Estimates, from a fitted model

Columns: ML-estimated band gap [eV]; ML-estimated Debye characteristic temperature [K]; ML-estimated enthalpy of formation ΔH_f [eV atom⁻¹]; ML-estimated average atomic volume [Å³]
Ag$_{2.96}$Cs$_{0.04}$AsO$_4$: 1.69 196 -0.8 14.6
Cd$_{0.99}$Mg$_{0.01}$P$_2$: 2.08 302 -0.21 23
YBr$_3$O$_9$: 5.20 273 -0.67 15.1
Al$_4$ZnSe$_7$ (Pc): 3.42 273 -1.1 24
Cd0.41Mn0.59Se: 2.46 195 -0.77 26
Ba$_3$TiCdS$_6$: 2.00 247 -1.9 26
AlP0.04N0.96: 5.59 932 -1.6 10.7
Cs$_4$SnI$_6$: 3.06 98.1 -1.4 50